According to ML-r2SCAN+rVV10, monolayer HfS2 on Hf(0001) has a work per unit area to rigidly separate the interface of 2.71 J/m².
At the ML-r2SCAN+rVV10 level, monolayer PtTe2 on Cd(10-10) shows a work per unit area to rigidly separate the interface of 0.52 J/m².
At the ML-r2SCAN+rVV10 level, the In (001)/monolayer SnS contact shows a work per unit area to rigidly separate the interface of 0.47 J/m².
According to ML-r2SCAN+rVV10, the VN (100)/monolayer WSSe (Se side down) contact has a work per unit area to rigidly separate the interface of 0.51 J/m².
According to ML-r2SCAN+rVV10, the Pb (110)/monolayer WSi2N4 contact has a work per unit area to rigidly separate the interface of 0.29 J/m².
At the ML-r2SCAN+rVV10 level, the PdTe2/monolayer PtS2 contact shows a work per unit area to rigidly separate the interface of 0.27 J/m².
At the ML-r2SCAN+rVV10 level, the Fe (110)/monolayer InSe contact shows a work per unit area to rigidly separate the interface of 2.31 J/m².
At the ML-r2SCAN+rVV10 level, the Ta (111)/monolayer PdS2 contact shows a work per unit area to rigidly separate the interface of 7.24 J/m².
According to ML-r2SCAN+rVV10, the In (001)/monolayer TiS3 contact has a work per unit area to rigidly separate the interface of 0.47 J/m².
At the ML-r2SCAN+rVV10 level, monolayer MoTe2 on Bi(0001) shows a work per unit area to rigidly separate the interface of 0.30 J/m².
At the ML-r2SCAN+rVV10 level, monolayer antimonene on TiSe2 shows a work per unit area to rigidly separate the interface of 0.26 J/m².
At the ML-r2SCAN+rVV10 level, the Ni (100)/monolayer ZrSe3 contact shows a work per unit area to rigidly separate the interface of 2.49 J/m².
At the ML-r2SCAN+rVV10 level, the W (111)/monolayer MoSe2 contact shows a work per unit area to rigidly separate the interface of 1.73 J/m².
At the ML-r2SCAN+rVV10 level, the WSi2 (110)/monolayer SnS2 contact shows a work per unit area to rigidly separate the interface of 3.17 J/m².
At the ML-r2SCAN+rVV10 level, the Pt3Sn (111)/monolayer MoSi2N4 contact shows a work per unit area to rigidly separate the interface of 0.47 J/m².
At the ML-r2SCAN+rVV10 level, monolayer MoSSe (Se side down) on PdBi2 shows a work per unit area to rigidly separate the interface of 0.35 J/m².
According to ML-r2SCAN+rVV10, the Sn (100)/monolayer PtS2 contact has a work per unit area to rigidly separate the interface of 0.49 J/m².
According to ML-r2SCAN+rVV10, monolayer WSe2 on NiTe2 has a work per unit area to rigidly separate the interface of 0.30 J/m².
At the ML-r2SCAN+rVV10 level, the NiAl (110)/monolayer TiS3 contact shows a work per unit area to rigidly separate the interface of 1.10 J/m².
According to ML-r2SCAN+rVV10, the Rh (111)/monolayer MoSi2N4 contact has a work per unit area to rigidly separate the interface of 0.55 J/m².
According to ML-r2SCAN+rVV10, the Rh (110)/monolayer PtTe2 contact has a work per unit area to rigidly separate the interface of 2.33 J/m².
At the ML-r2SCAN+rVV10 level, monolayer SnS on RhTe2 shows a work per unit area to rigidly separate the interface of 0.40 J/m².
At the ML-r2SCAN+rVV10 level, monolayer TiS3 on Au(100) shows a work per unit area to rigidly separate the interface of 0.71 J/m².
According to ML-r2SCAN+rVV10, the IrTe2/monolayer PdS2 contact has a work per unit area to rigidly separate the interface of 0.31 J/m².